Neural-network predictions for materials that may not exist

[ML-r2SCAN+rVV10] YbK2SiSe5 [No. 14]: estimated band gap E_g = 0.27 eV